Estimated by a model fitted to DFT

According to ML-r2SCAN+rVV10, a film of cubic CoAl(110) on tetragonal NdOBr(001) (remark: this method failed a lab check: work of separation) has a W_sep of 0.3 J/m^2.
According to ML-r2SCAN+rVV10, a film of cubic ZrMo2(111) on orthorhombic Ag2GeO3(010) (remark: this method failed a lab check: work of separation) has a W_sep of 4.3 J/m^2.